# Machine-learning estimates for possibly hypothetical materials

crystal, space group, method, formation enthalpy with spin-orbit coupling [eV atom⁻¹]
Gd2O2IF, No. 99, ML-r2SCAN+rVV10, -3.53
CaScAg4Al2, No. 166, ML-r2SCAN meta-GGA, -0.29
Y2Pt4AsGe3, No. 115, ML-r2SCAN meta-GGA, -0.90
Ta4YZr3N8, R-3m, ML-r2SCAN meta-GGA, -1.55
K2NaSn2PbBr9, No. 2, ML-r2SCAN meta-GGA, -1.25
CsPaAs2, No. 166, ML-r2SCAN+rVV10, -1.00
Sr5In2Al3Sn, No. 187, ML-r2SCAN meta-GGA, -0.51
RbGaF3, No. 129, ML-r2SCAN meta-GGA, -2.78
Au2Pd4GaSn, No. 111, ML-r2SCAN meta-GGA, -0.36
Sc12V2Zn3SnPd6, No. 65, ML-r2SCAN meta-GGA, -0.61
PuMg3Al9Ag, No. 128, ML-r2SCAN meta-GGA, -0.13
NaCu2AsSe4, No. 121, ML-r2SCAN+rVV10, -0.34
Ti4Pt3Al16, No. 123, ML-r2SCAN meta-GGA, -0.58
LaTb2Cu2SnPd, No. 38, ML-r2SCAN meta-GGA, -0.59
Sc3Ta2Nb4B12, No. 12, ML-r2SCAN meta-GGA, -0.84
CsSnCuS2, P2/c, ML-r2SCAN+rVV10, -0.73
Ag4Au2In3, No. 2, ML-r2SCAN meta-GGA, -0.06
CaMn2As2, No. 58, ML-r2SCAN+rVV10, -0.88
NiAu2Sn4, No. 12, ML-r2SCAN meta-GGA, -0.11
Ca2Sc3Cu5Ag3Sn4, No. 121, ML-r2SCAN meta-GGA, -0.39
MnHg3Br8, No. 2, ML-r2SCAN+rVV10, -0.71
Gd2O2FCl, No. 99, ML-r2SCAN+rVV10, -3.70
CsRbLi4H12N6, No. 166, ML-r2SCAN+rVV10, -0.48
Ba5Pb2Sb2, No. 64, ML-r2SCAN+rVV10, -1.03